Neural-network predictions (not first-principles results)

Formula & Symmetry & Case & Functional & Remark & Result \\
\hline
Y6ZnIn2 & P-62m & - & ML-r²SCAN & - & shear modulus 30.3 GPa \\
YOF & R-3m & missing Y atom, growth conditions giving the lowest defect formation energy & ML-r²SCAN with HSE06 band edges & further charges may be stable & formation energy for EF in the middle of the band gap 2.05 eV \\
Sc9In9CuTe9As12 & Pm & - & ML-r²SCAN & - & bulk modulus B 52 GPa \\
K4Zn3F10(001) surface & Cmce & from the bulk band edges & ML-r²SCAN & - & E_vac − E_VBM 7.49 eV \\
Ba2V2TeSe4S & Pm & - & ML-r²SCAN & - & E_form -1.45 eV/atom \\
KY2AgO4 & P-3m1 & - & ML-HSE & - & estimated electronic band gap 4.28 eV \\
Ba5Sb7Te15Mo7Se18 & C2/c & - & ML-r²SCAN+rVV10 & - & effective hole mass 3.11 m_e \\
NaTmO2 & R-3m & Tm on the Na site, growth conditions giving the lowest defect formation energy & ML-r²SCAN with HSE06 band edges & further charges may be stable & formation energy for EF in the middle of the band gap -0.83 eV \\
GeSi2O6 & C2/c & C at an interstitial site & an ML model of the study of a defect (r²SCAN, against HSE06's band edges) & further charges may be stable & E_f(defect) at EF = (EV + EC)/2 for the most favorable chemical potentials 4.64 eV \\
ScGeSe3 & P21/c & neutral missing Se atom, Se-rich chemical potentials & ML-HSE06+D3 & - & ΔEf 1.40 eV \\
AgMg(110) on La-ended La2SiO5(010) (X1 oxyorthosilicate structure) & - & - & ML-r²SCAN+rVV10 with HSE06 band edges & - & electron barrier height 1.77 eV \\
MgZnTeS & R3c & temperature: 300 & ML-r²SCAN & - & κL (avg., isotopically pure, 300 K, r2SCAN-BTE) 13.9 W/m·K \\